Machine-learning estimates, not calculations

* hexagonal GaN(10-10) on a KAlF<sub>4</sub>(001) substrate: ML-estimated r²SCAN+rVV10 work of separation W<sub>sep</sub> 0.3 J/m²
* Mg<sub>3</sub>P<sub>2</sub>(110) on a rhombohedral GeTe(11-20) substrate: ML-estimated r²SCAN+rVV10 work of separation W<sub>sep</sub> 1.02 J/m²